A fitted model's guesses for materials that may not exist (not first-principles results):

Compound & Theory & Remark & Formation energy per atom [eV/atom] \\
\hline
a-Zn0.7Sn0.2W0.1O1.4 & ML-r²SCAN+rVV10 & a learned potential made the glass & -1.73 \\